# Surrogate-model predictions for known or invented materials (not first-principles results)

Crystal  Symmetry  System  Theory  Remark  Result
GeSe monolayer/HfSiS interface  -  -  ML-r2SCAN+rVV10  -  rigid work of separation 0.36 J/m²
I41/a ZrGeO4(001) on Fm-3m ScN(100)  -  -  ML-r2SCAN+rVV10 with HSE06 band edges  -  VBO (ZrGeO₄ relative to ScN) -3.45 eV
amorphous Y79Si21 oxide  -  -  ML-HSE06  a learned potential made the glass  estimated Eg including tail states 5.19 eV
InScSe₂  R3m  vanadium incorporated on the Se sublattice  ML-r2SCAN+rVV10 with HSE06 band edges  further charges may be stable  (0/−) acceptor level above the valence band 0.14 eV
Al₀.₆₈₇₅In₀.₃₁₂₅P/GaSb₀.₁₂₅As₀.₈₇₅ heterostructure grown on GaAs(001)  -  -  ML-HSE06 + spin-orbit coupling  this method failed a lab check  VBO (In₀.₃₁₂₅Al₀.₆₈₇₅P relative to GaAs₀.₈₇₅Sb₀.₁₂₅) -1.04 eV
a-La₀.₆₈Hf₀.₁₈Zr₀.₁₄O₁.₆₆  -  -  ML-r2SCAN+rVV10  a learned potential made the glass  energy of formation from the elements -3.73 eV/atom
a-SiBH (atomic ratio Si:B:H = 25:63:12, mass density 2.037 g cm⁻³)  -  -  ML-r2SCAN  a learned potential made the glass  zero-frequency dielectric constant 15.4
ScSbO₃  R3m  -  ML-r2SCAN+rVV10  -  effective mass of holes 2.21 m0